Estimates for ideal, clean interfaces

Compound; Theory; Work of separation [J/m²]
tetragonal MnF2(110)/cubic ScPtSb(110) stack; estimated r2SCAN+rVV10; 1.05
L12 ThRh3(110)/CrB-type TaB(010) stack; estimated r2SCAN+rVV10; 5.72